Neither calculated nor measured, every value below is a machine-learned model's estimate of what the named method would find. Some random noise has been added.

In this work, the relaxed interfacial work of separation for the K(110)/GaN(10-10) (wurtzite structure) stack with P at an areal density of 12.6 nm^-2 between the layers (remark: this method failed its lab check) at the ML-predicted r2SCAN+rVV10 level is 0.85 J/m2.
The ML-predicted r2SCAN+rVV10 number for the relaxed film-substrate work of separation of the Tl(0001)/MnP-type PtSi(011) boundary decorated with an amount of B equivalent to 0.55 ML (remark: this method has passed no lab check, and failed one on pairs that react) is about 1.20 J/m².
If ML-predicted r2SCAN+rVV10 is used for a film of Mo(110) on V-ended A15-type V3Si(001) with 8.0e14 atoms/cm² of B at the interface (remark: this method has passed no lab check, and failed one on pairs that react), the resulting interfacial work of separation is about 5.2 J/m².
The ML-predicted r2SCAN+rVV10 result for the work of separation (relaxed separated slabs minus the joined interface, per unit area, with the impurity on its preferred side) of Ta(110) deposited over 2.6 atoms/nm² of Cl on orthorhombic perovskite-type YAlO3(100) (remark: this method failed a lab check: a work of adhesion's change between two substrates) is about 1.1 J/m².
For the relaxed separation work (lower of the values for leaving the impurity on the film or on the substrate) of a layer of Pb(111) on a substrate of Nb-ended NbB2(0001) (aluminium diboride structure) with a sheet density of 1.1e15 Zr atoms per cm² sandwiched between them (remark: not checked against measurements), ML-predicted r2SCAN yields 1.85 J/m2.
The relaxed adhesion energy (work per area to split the interface, minimized over which surface keeps the impurity) that ML-predicted r2SCAN assigns to Ru(0001)/tugarinovite-type MoO2(100) with 2/3 ML of F between film and substrate (remark: not checked against measurements) is about 0.6 J/m2.
